Surrogate-model predictions

We ran ML-HSE06 on the O-Ga pair (O_C–Ga_Si) in 3C-SiC and found that its binding energy (positive if they attract) (between neutral defects) is 3.42 eV.
We ran surrogate HSE06 on the C-Si pair (C_i–Si_Al) in zinc-blende AlAs (space group F-43m) and found that its binding energy (positive if they attract) (Fermi level at mid-gap) is 0.51 eV.
We ran ML-estimated HSE06 on S on O's site next to interstitial N in alpha-quartz SiO2 (space group P3221) and found that its binding energy (positive if they attract) (Fermi level at mid-gap) is 0.66 eV.
We ran ML-estimated HSE06 on the vacancy-Zr pair (V_As–Zr_B) in cubic BAs and found that its binding energy (positive if they attract) (Fermi level at mid-gap) is 2.31 eV.
When the vacancy-Si pair (V_S–Si_Mo) in 2H-MoS2 (space group P6_3/mmc) is calculated with ML-predicted HSE06, the binding energy (positive if they attract) (between neutral defects) is 0.55 eV.
When the In-Ag pair (In_Si–Ag_Si) in c-Si is calculated with surrogate HSE06, the binding energy (positive if they attract) (Ag_Si(+1) + In_Si(0) → Ag_Si–In_Si(+1)) is 1.41 eV.
We ran ML-HSE06 on As on O's site next to Cd on Al's site in θ-Al2O3 (space group C2/m) and found that its binding energy (positive if they attract) (between neutral defects) is 2.42 eV.
We ran ML-HSE06 on P on Ge's site next to interstitial vanadium (V, which isn't a vacancy) in zinc-blende SiGe (space group F-43m) (an ordered alloy) and found that its binding energy (positive if they attract) (P_Ge(+1) + vanadium_i(+1) → P_Ge–vanadium_i(+2)) is -0.19 eV.
We ran surrogate HSE06 on the Fe-Ba pair (Fe_Hf–Ba_Hf) in polar orthorhombic HfO2 (space group Pca2_1) and found that its binding energy (positive if they attract) (Ba_Hf(0) + Fe_Hf(-1) → Ba_Hf–Fe_Hf(-1)) is 1.04 eV.
We ran estimated HSE06 on the Ca-C pair (Ca_Ga–C_Ga) in wurtzite GaN (space group P6_3mc) and found that its binding energy (positive if they attract) (C_Ga(+1) + Ca_Ga(0) → C_Ga–Ca_Ga(+1)) is 1.52 eV.
We ran estimated HSE06 on the O-O pair (O_i–O_i) in diamond-cubic Ge and found that its binding energy (positive if they attract) (between neutral defects) is 0.6 eV.
We ran estimated HSE06 on the Mn-C pair (Mn_i–C_i) in rutile TiO2 and found that its binding energy (positive if they attract) (between neutral defects) is 0.85 eV.
We ran surrogate HSE06 on the Be-As pair (Be_Al–As_N) in w-AlN and found that its binding energy (positive if they attract) (between neutral defects) is 1.89 eV.
When the Mg-F pair (Mg_In–F_As) in CuAu-I ordered InGaAs2 (long-range-ordered alloy) is calculated with ML-predicted HSE06, the binding energy (positive if they attract) (F_As(+2) + Mg_In(-1) → F_As–Mg_In(+1)) is 1.14 eV.
When the Nb-B pair (Nb_In–B_In) in zinc-blende InP (space group F-43m) is calculated with estimated HSE06, the binding energy (positive if they attract) (B_In(0) + Nb_In(+2) → B_In–Nb_In(+2)) is 0.01 eV.
We ran surrogate HSE06 on the Re-Ca pair (Re_Ga–Ca_In) in InGaZnO4 (space group P2/m) (long-range-ordered alloy) and found that its binding energy (positive if they attract) (Fermi level at mid-gap) is 0.97 eV.
When the Mn-Ge pair (Mn_i–Ge_C) in C (space group Fd-3m) is calculated with ML-estimated HSE06, the binding energy (positive if they attract) (Ge_C(0) + Mn_i(0) → Ge_C–Mn_i(0)) is 0.57 eV.
When the Fe-Ag pair (Fe_Zr–Ag_Hf) in HfZrO4 (space group Pc) (long-range-ordered alloy) is calculated with estimated HSE06, the binding energy (positive if they attract) (Ag_Hf(-1) + Fe_Zr(-1) → Ag_Hf–Fe_Zr(-2)) is 0.35 eV.
When the vacancy-vacancy pair (V_Si–V_Si) in zircon-type HfSiO4 is calculated with ML-HSE06, the binding energy (positive if they attract) (v_Si(0) + v_Si(+2) → v_Si–v_Si(+2)) is 1.32 eV.
We ran estimated HSE06 on the Li-In pair (Li_Ga–In_Ga) in β-Ga2O3 (space group C2/m) and found that its binding energy (positive if they attract) (In_Ga(0) + Li_Ga(-1) → In_Ga–Li_Ga(-1)) is 0.06 eV.
We ran estimated HSE06 on the In-Ga pair (In_Mg–Ga_Mg) in B1 MgO and found that its binding energy (positive if they attract) (Ga_Mg(-1) + In_Mg(+1) → Ga_Mg–In_Mg(0)) is 0.55 eV.
We ran estimated HSE06 on the F-Be pair (F_i–Be_W) in 2H-WS2 (space group P6_3/mmc) and found that its binding energy (positive if they attract) (Be_W(-2) + F_i(-1) → Be_W–F_i(-3)) is -0.7 eV.
We ran ML-predicted HSE06 on the La-B pair (La_Sr–B_Sr) in tetragonal SrTiO3 and found that its binding energy (positive if they attract) (Fermi level at the host's own trapped hole's level) is -0.06 eV.
We ran estimated HSE06 on B on Si's site next to interstitial Si in β-Si3N4 (space group P63/m) and found that its binding energy (positive if they attract) (B_Si(-1) + Si_i(+2) → B_Si–Si_i(+1)) is 3.16 eV.